# A fitted model's guesses (not calculations)

Calculations on In4Se3As (P63mc) with ML-r2SCAN and r2SCAN+rVV10 yield a birefringence δ of 0.106.
With ML-r2SCAN+U and HSE06, we obtain for TlFe3(SeO4)2(OH)6 (R-3m) a birefringence δ of 0.057.
Calculations on BaBiAgF6 (P1) with ML-DFT-r2SCAN yield a birefringence δ of 0.049.
Calculations on CaNb2O3(AsO4)2 (C2/c) with ML-DFT-r2SCAN yield a birefringence δ of 0.110.